ML estimates for materials that may not exist

ML-r2SCAN run on Eu2BO4 (I4/mmm) (remark: without LO-TO splitting) finished: highest zone-center phonon = 1041 cm-1
ML-r2SCAN run on BaRhCu (Imma) (remark: without LO-TO splitting) finished: highest zone-center phonon = 209 cm-1
ML-r2SCAN run on MgSc2Se4 (magnesium scandium selenide) (I-42d) (remark: without LO-TO splitting) finished: highest zone-center phonon = 292 cm-1
ML-B3LYP run on SrMg2ZnS4 (I-42m) (remark: without LO-TO splitting) finished: highest zone-center phonon = 361 cm-1
ML-r2SCAN run on Sr2Fe3BiO8 (Fm-3m) (remark: without LO-TO splitting) finished: highest zone-center phonon = 681 cm-1
ML-r2SCAN run on In2Al4WO12 (R-3) (remark: without LO-TO splitting) finished: highest zone-center phonon = 836 cm-1
ML-r2SCAN+rVV10 run on Cu2SO6 (P-1) (remark: without LO-TO splitting) finished: highest zone-center phonon = 1167 cm-1
ML-r2SCAN run on K3BeAlSi2O8 (P21212) (remark: without LO-TO splitting) finished: highest zone-center phonon = 1101 cm-1